Machine-learning estimates, not calculations

| formula | space group | system | method | remark | result |
|---|---|---|---|---|---|
| SiC | F-43m | Ru migration by the interstitial mechanism, 3C, charge +3 | estimated hybrid DFT (HSE06) | - | migration barrier 3.16 eV |
| bixbyite In2O3 | Ia-3 | Ge on In's site next to Re on In's site | surrogate hybrid DFT (HSE06) | shallow levels aren't counted | (+5/+4) level's depth below the conduction band minimum 1.61 eV |
| fcc Ag | - | vacancy-mediated Hf diffusion on the Ag sublattice | surrogate DFT (r2SCAN) | - | migration barrier 0.75 eV |
| 2H-WSe2 | - | Ta substituting for W complexed with Ti substituting for W | ML-estimated hybrid DFT (HSE06) | shallow levels aren't counted | (−2/−3) level relative to the valence band maximum 1.17 eV |
| monoclinic HfO2 | P21/c | I on O's site next to Lu on Hf's site | estimated hybrid DFT (HSE06) | shallow levels aren't counted | (0/−2) level relative to the valence band maximum 5.24 eV |
| ordered Hf0.5Zr0.5O2 | No. 7 | W substituting for Hf complexed with a Zr vacancy, alloy in an ordered configuration | surrogate hybrid DFT (HSE06) | shallow levels aren't counted | (−4/−5) level relative to the valence band maximum 5.27 eV |
| alpha-quartz SiO2 | - | Br substituting for O complexed with Sn substituting for Si | surrogate hybrid DFT (HSE06) | - | pairing energy (energy released on pairing) for (Br_O–Sn_Si)′ formed from Br_O′ + Sn_Si^× 1.81 eV |
| wurtzite AlN | P63mc | As on Al's site next to a vacancy of N | ML-hybrid DFT (HSE06) | - | pairing energy (energy released on pairing) for Fermi level at the conduction band minimum 2.82 eV |